HfZrO4 (space group No. 109), (100) slab, from the bulk band edges; ML-r²SCAN; ionisation energy 7.68 eV
GaAlGeO5 (space group Pnnm), (100) surface, from the bulk band edges; ML-r²SCAN+U; ionisation energy 8.09 eV
La2Zn2O5 (space group P63/m), (10-10) surface, from the bulk band edges; ML-HSE; ionisation energy 5.58 eV
GeVO4 (space group No. 65), (101) slab, from the bulk band edges; ML-HSE; ionisation energy 7.71 eV
Tl3AsSeS3 (space group P63), (10-10) surface, from the bulk band edges; ML-HSE; ionisation energy 5.27 eV
AcCl3 (space group No. 63), (001) slab, from the bulk band edges; ML-HSE; ionisation energy 8.44 eV
Ga2TiO5 (space group No. 15), (112) slab, from the bulk band edges; ML-r²SCAN; ionisation energy 7.73 eV
Sr4GeP4 (space group No. 14), (10-2) slab, from the bulk band edges; ML-HSE; ionisation energy 3.35 eV
Ag3NbSe2O2 (space group No. 35), (110) slab, from the bulk band edges; ML-r²SCAN+rVV10; ionisation energy 5.04 eV
CaCO3 (space group No. 167), (0001) slab, from the bulk band edges; ML-HSE; ionisation energy 7.06 eV
InBO3 (space group R-3c), (11-20) surface, from the bulk band edges; ML-r²SCAN; ionisation energy 7.91 eV
Ag2S2O5 (space group No. 14), (100) slab, from the bulk band edges; ML-HSE; ionisation energy 6.83 eV
Tl2ScInS4 (space group No. 30), (010) slab, from the bulk band edges; ML-HSE; ionisation energy 4.95 eV
KBaGeNbO6 (space group No. 216), (100) slab, from the bulk band edges; ML-r²SCAN; ionisation energy 4.81 eV
C5H3N3 (space group P212121), (001) surface, from the bulk band edges; ML-HSE; ionisation energy 7.27 eV
YMnTeO6 (space group No. 15), (110) slab, from the bulk band edges; ML-HSE; ionisation energy 6.83 eV